Machine-learning estimates for real and hypothetical materials (not calculations)

When RbFe4Al4 (P4_2/n) is calculated with ML-DFT (r2SCAN), the energy advantage of parallel spin alignment over the best alternative arrangement is -21 meV per magnetic atom.